Estimated by a model fitted to DFT

{"formula": "P6/mmm YB2(10-11) on Pa-3 MgTe2(100)", "xc": "surrogate r2SCAN+rVV10", "remark": "this method failed a lab check: work of separation", "work of separation [J/m²]": 1.64}
{"formula": "I4/m Ba2CaWO6(112) on Pnma LaLuO3(100)", "xc": "surrogate r2SCAN+rVV10", "work of separation [J/m²]": 2.48}
{"formula": "CuAu(101) bonded to Mo-terminated MoB₂(0001)", "xc": "surrogate r2SCAN+rVV10", "remark": "this method has passed no lab check, and failed one on pairs that react", "work of separation [J/m²]": 3.72}
{"formula": "hexagonal Tc(101̄0) on a rhombohedral KLaS₂(101̄4) substrate", "xc": "surrogate r2SCAN+rVV10", "remark": "this method failed a lab check: work of separation", "work of separation [J/m²]": 1.63}
{"formula": "cubic ErSb(100) on an orthorhombic GaO₂H(100) substrate", "xc": "surrogate r2SCAN+rVV10", "remark": "this method failed a lab check: work of separation", "work of separation [J/m²]": 0.83}
{"formula": "orthorhombic Ir₂Si(001) on a tetragonal Ir₃Si(101) substrate", "xc": "surrogate r2SCAN+rVV10", "work of separation [J/m²]": 4.19}
{"formula": "hexagonal Ru(101̄1) on an orthorhombic Ru₅Si₃(010) substrate", "xc": "surrogate r2SCAN+rVV10", "work of separation [J/m²]": 4.87}
{"formula": "TiN(001) bonded to MgWO₄(1̄11)", "xc": "surrogate r2SCAN+rVV10", "remark": "this method failed a lab check: a work of adhesion's change between two substrates", "work of separation [J/m²]": 1.06}
{"formula": "tetragonal MoSi₂(001) on a rhombohedral BaNiF₆(101̄0) substrate", "xc": "surrogate r2SCAN+rVV10", "remark": "this method failed a lab check: work of separation", "work of separation [J/m²]": 2.91}
{"formula": "AgMg(110) bonded to YTaO₄(1̄11)", "xc": "surrogate r2SCAN+rVV10", "remark": "this method failed a lab check: a work of adhesion's change between two substrates", "work of separation [J/m²]": 0.8}
{"formula": "tetragonal RuO₂(110) on a hexagonal Co(0001) substrate", "xc": "surrogate r2SCAN+rVV10", "work of separation [J/m²]": 2.47}
{"formula": "Cmc21 WP2(010) on R-3m ScAlCO(01-12)", "xc": "surrogate r2SCAN+rVV10", "remark": "this method failed a lab check: work of separation", "work of separation [J/m²]": 1.64}
{"formula": "cubic ScB₁₂(100) on a tetragonal Cr₅B₃(001) substrate", "xc": "surrogate r2SCAN+rVV10", "work of separation [J/m²]": 6.18}
{"formula": "Pnma TiB(001) on R3m KNO3(11-20)", "xc": "surrogate r2SCAN+rVV10", "remark": "this method failed a lab check: work of separation", "work of separation [J/m²]": 4.09}
{"formula": "cubic Cu(111) on a cubic SrF₂(110) substrate", "xc": "surrogate r2SCAN+rVV10", "remark": "this method failed a lab check: work of separation", "work of separation [J/m²]": 0.42}
{"formula": "Ca(001) bonded to SrMoO₃(110)", "xc": "surrogate r2SCAN+rVV10", "remark": "this method has passed no lab check, and failed one on pairs that react", "work of separation [J/m²]": 1.68}